Estimates, from a fitted model

compound | ML-estimated bandgap [electron-volts]
Bi2O0.01Se2.99 (R-3m, rhombohedral) = 0.26
Cs2SnBr4.7Cl1.3 = 3.31
Mg5Au3Se9Br = 1.47
InHg2TeRhO8 = 1.89
Na0.7Li0.3I = 5.62
BiCuOS0.2Se0.8 = 0.83
LuSc15O24 = 6.05
CsNdMgSe3 = 2.78
P2Te1.8Se0.2O9 = 4.16
BaErCuSe2.7S0.3 = 1.96
Cd2ZnBr6 = 4.36
As0.95Sb0.05 = 0.76
Cs2Te0.9Se0.1Br4I2 = 1.79
TeH6C2Cl2 = 3.33
CsBa2Nb2.91Ta0.09O10 = 3.29
Sc1.6Y0.4SiO5 = 6.15
KBaLaB2Se6 = 2.57
Lu0.3Er0.7VO4 = 3.66
Pb0.96Sn0.04Te = 0.26
Ca6SeS5 = 4.22
BaCsSbSe4 = 1.97
KEuSi0.94Ge0.06S4 = 1.74
Sr2V2(TeO5)3 = 2.67
ScSbSe3 = 0.98
Tl2Si2Hg3S8 = 2.54
PAgPbO4 = 3.70
Gd5Sc2Co3O15 = 2.46
TaBr2N (P42/n, tetragonal) = 2.04
Bi1.7B0.3GdO4Cl = 2.72
In0.55Ga0.45As = 0.74
RbNdCdTe3 (Cmcm, orthorhombic) = 1.78
NiBi2Te4 = 0.03